Calculated results with some random noise added

Compound, Symmetry, Case, Method, Remark, Result
β-Si3N4, -, Si vacancy defect paired with an O interstitial defect, approximate HSE06 hybrid DFT, v_Si–O_i(-2) can rearrange into a lower defect; v_Si–O_i can rearrange into a lower defect, (2-/3-) level relative to the valence band maximum 2.85 eV
monoclinic ZrO2, -, Cl-for-O substitution paired with a N-for-O substitution, approximate HSE06 hybrid DFT, the host may rearrange around Cl_O–N_O(+2), (2+/0) level relative to the valence band maximum 1.34 eV
4H-SiC, P6_3mc, P-for-Si substitution paired with the C self-interstitial, approximate HSE06 hybrid DFT, -, (3+/2+) level relative to the valence band maximum 0.22 eV
diamond cubic Si, Fd-3m, interstitial N, approximate HSE06 hybrid DFT, -, (0/-) level relative to the valence band maximum 1.23 eV